At the ML-r2SCAN level, Ti2As (P-62m) shows a resistivity at 300 K of 140 μΩ cm.
At the ML-r2SCAN level, MoPd (Pmma) shows a resistivity at 300 K of 17.9 μΩ cm.
According to ML-PBEsol + SOC, HfFeGa (Amm2) has a resistivity at 300 K of 106 μΩ cm.
At the ML-PBEsol + SOC level, Ag3Zn4 (Immm) shows a resistivity at 300 K of 6.0 μΩ cm.
According to ML-PBEsol, rocksalt NpSe has a resistivity at 300 K of 18.2 μΩ cm.
At the ML-PBEsol level, InFeCo2 (P4/mmm) shows a resistivity at 300 K of 8.0 μΩ cm.
At the ML-r2SCAN level, Hf4AlN3 (P63/mmc) shows a resistivity at 300 K of 40.5 μΩ cm.
At the ML-PBEsol level, YFeAl (Pnma) shows a resistivity at 300 K of 88 μΩ cm.
According to ML-r2SCAN, Li4Al3Si4 (Immm) has a resistivity at 300 K of 18.2 μΩ cm.
At the ML-PBEsol + SOC level, PdGa5 (P21/m) shows a resistivity at 300 K of 24.0 μΩ cm.
At the ML-r2SCAN level, Li6La9Hf3Pb2C5 (C2/m) shows a resistivity at 300 K of 134 μΩ cm.
At the ML-r2SCAN level, Bi16Te3 (P21212) shows a resistivity at 300 K of 118 μΩ cm.
According to ML-r2SCAN, Sc2GaSi (P21/m) has a resistivity at 300 K of 31.9 μΩ cm.
According to ML-r2SCAN, Rb2Ag5Rh5 (P4/mmm) has a resistivity at 300 K of 28.5 μΩ cm.
According to ML-PBEsol + SOC, Nb4Re7N2O2 (P-6m2) has a resistivity at 300 K of 40.3 μΩ cm.
At the ML-r2SCAN level, MnAu7 (Fm-3m) shows a resistivity at 300 K of 7.7 μΩ cm.